Estimated by a model fitted to DFT

| compound | symmetry | system | theory | result |
|---|---|---|---|---|
| m-hafnium dioxide | - | lutetium on the hafnium site neighboring tellurium on the oxygen site (Lu_Hf–Te_O) | estimated HSE06 | complex binding energy for neutral defects (energy released on pairing) 1.97 eV |
| ordered Hf0.5Zr0.5O2 | Pc, monoclinic | calcium on the zirconium site neighboring iron on the zirconium site (Ca_Zr–Fe_Zr), an ordered alloy | ML-predicted HSE06 | complex binding energy for (Ca_Zr-Fe_Zr)[-3] from Ca_Zr[-2] + Fe_Zr[-1] (energy released on pairing) -0.16 eV |
| 4H-carborundum | - | aluminum on the silicon site neighboring arsenic on the carbon site (Al_Si–As_C) | estimated HSE06 | complex binding energy for (Al_Si-As_C)[0] from Al_Si[-1] + As_C[+1] (energy released on pairing) 0.53 eV |
| GaAs (gallium(III) arsenide) | - | fluorine on the arsenic site neighboring indium on the gallium site (F_As–In_Ga) | surrogate HSE06 | complex binding energy for (F_As-In_Ga)[+2] from F_As[+2] + In_Ga[0] (energy released on pairing) 0.32 eV |
| 2H-molybdenum(IV) sulfide | - | fluorine on the sulfur site neighboring strontium on the molybdenum site (F_S–Sr_Mo) | surrogate HSE06 | complex binding energy for EF at the VBM (energy released on pairing) 1.73 eV |
| GaN (gallium(III) nitride) | - | magnesium on the gallium site neighboring an interstitial potassium atom (Mg_Ga–K_i) | surrogate HSE06 | complex binding energy for EF at midgap (energy released on pairing) 0.67 eV |
| bixbyite indium sesquioxide | Ia-3, cubic | interstitial potassium atom neighboring a native oxygen interstitial (K_i–O_i) | ML-HSE06 | complex binding energy for (K_i-O_i)[-1] from K_i[+1] + O_i[-2] (energy released on pairing) 1.2 eV |
| Si (elemental silicon) | - | substitutional silver neighboring substitutional silver (Ag_Si–Ag_Si) | ML-predicted HSE06 | complex binding energy for neutral defects (energy released on pairing) 1.71 eV |
| β-gallia | - | native gallium interstitial neighboring an interstitial lithium atom (Ga_i–Li_i) | ML-predicted HSE06 | complex binding energy for EF at midgap (energy released on pairing) -0.84 eV |
| low quartz (silicon dioxide) | - | potassium on the silicon site neighboring zirconium on the silicon site (K_Si–Zr_Si) | ML-estimated HSE06 | complex binding energy for (K_Si-Zr_Si)[-3] from K_Si[-3] + Zr_Si[0] (energy released on pairing) 0.2 eV |
| h-boron nitride | - | beryllium on the boron site neighboring an interstitial cobalt atom (Be_B–Co_i) | estimated HSE06 | complex binding energy for (Be_B-Co_i)[+1] from Be_B[-1] + Co_i[+2] (energy released on pairing) 2.97 eV |
| wurtzite AlN | P63mc | Mn on Al's site next to Ti on Al's site | ML-estimated HSE06 | complex binding energy for (Mn_Al-Ti_Al)[-1] from Mn_Al[-1] + Ti_Al[0] (energy released on pairing) 0.3 eV |